compound & space group & case & method & remark & result \\
\hline
melt-quenched amorphous Si$_{0.62}$La$_{0.27}$Zr$_{0.11}$O$_{1.38}$N$_{0.32}$ & - & - & ML-DFT (r2SCAN) & a learned potential made the glass & ε(0) 12 \\
melt-quenched amorphous SiO$_{2}$–Al$_{2}$O$_{3}$ (98.5 mol% SiO$_{2}$, 1.5 mol% Al$_{2}$O$_{3}$) & - & - & ML-DFT (r2SCAN) & a learned potential made the glass & predicted band gap E$_{g}$ including band-tail states 5.2 eV \\
Sc40Zn12Hg8Se15S5 & P1 & - & ML-DFT (r2SCAN) & - & ω$_{p}$ 1.7 eV \\
ThFeRh4 & P-6m2 & (30-31) surface & ML-DFT (r2SCAN) & - & surface energy σ 2.0 J/m2 \\
SnRh8 & I4/mmm & - & ML-DFT (r2SCAN) & - & ρ(300 K) 24 μΩ·cm \\
La2ZnO4 & I4/mmm & - & ML-r²SCAN and HSE06 & - & total (electronic + ionic) dielectric constant 47 \\
Li4Co5O10 & C2/m & - & ML-DFT (r2SCAN) & - & B$_{0}$ 142 GPa \\
melt-quenched amorphous ZrO$_{2}$-HfO$_{2}$-TeO$_{2}$ (molar ratio 43:29:28) & - & - & ML-r²SCAN with HSE06's shift & a learned potential made the glass; this method failed a lab check & predicted E$_{g}$ (Tauc) 4.1 eV \\
amorphous Ti84Al16 oxide & - & - & ML-r²SCAN+rVV10 & a learned potential made the glass & formation energy -3.3 eV per atom \\
SnTlCsO$_{2}$ & P2$_{1}$/m & - & ML-DFT (r2SCAN) & - & hole effective mass m$_{h}$* 1.0 m_e \\
Al$_{0.0625}$Ga$_{0.9375}$As$_{0.125}$Sb$_{0.875}$/In$_{0.5625}$Al$_{0.125}$Ga$_{0.3125}$As$_{0.5}$P$_{0.5}$ (substrate: InAs(110)) & - & - & ML-HSE06 with spin–orbit coupling & this method failed a lab check & valence band offset ΔE$_{v}$ (positive if lower in In$_{0.5625}$Al$_{0.125}$Ga$_{0.3125}$As$_{0.5}$P$_{0.5}$) 0.6 eV \\
melt-quenched amorphous Hf$_{0.83}$P$_{0.1}$Zr$_{0.07}$O$_{0.63}$N$_{0.95}$ & - & - & ML-r²SCAN+rVV10 & a learned potential made the glass & modulus of elasticity in tension 163 GPa \\